Machine-learning estimates for real and hypothetical materials (not simulated directly)

Formula; Symmetry; Theory; Remark; Result
amorphous Sc39Si32Zr29 oxide; -; ML-r2SCAN+rVV10; a learned potential made the glass; Young's modulus 110 GPa
Ca5 In6 O24 V4; No. 98; ML-HSE; -; static dielectric constant 12.6